## Ca4 Ge1 N4 (P-1, triclinic)
ML-r²SCAN results
volume: 15.3 Å³/atom

## ZnGa2Se4 (I-4)
ML-HSE06 results
volume: 24.4 Å³/atom

## Y2 Zr3 (I4/mmm, tetragonal)
ML-r²SCAN results
volume: 26.9 Å³/atom

## Cu4 Zn4 Zr3 (Immm, orthorhombic)
ML-r²SCAN results
volume: 15.5 Å³/atom